Learned estimates of DFT results for real and hypothetical materials.

Calculations on Pb2MnO3 in Cc, #9 with ML-r2SCAN+U shifted to the HSE06 gap yield a direct absorption edge (α = 1 μm⁻¹) of 2.07 eV.
With ML-r2SCAN+rVV10 shifted to the HSE06 gap, we obtain for LiAcMo6Se6S2 in P1, #1 a real part of the complex refractive index at 589 nm of 4.28.
Calculations on Mn4VSnIr2Ru2 in P-6m2, #187 with ML-DFT-r2SCAN yield a volume of 14.4 Å3/atom.
Calculations on Ca2Pd3CuBa4 in P-4m2, #115 with ML-DFT-r2SCAN yield an interband ε_2 averaged over 800–2500 nm of 26.5.